Estimates, from a fitted model

Columns: ML-estimated electronic dielectric constant; ML-estimated formation enthalpy [eV/atom]
Rh0.67O1.8S0.2 = 7.6 -1.04
CsZnF3 = 2.22 -2.86
MnCr2Te4 = 13.6 -0.43
Ag3InSb2Te6 = 22.4 -0.18
F19S4Sm = 1.99 -2.15
FeYSiF9 = 1.97 -3.48
O4PrSb = 3.96 -2.65
Y4N2Se2S = 6.0 -2.14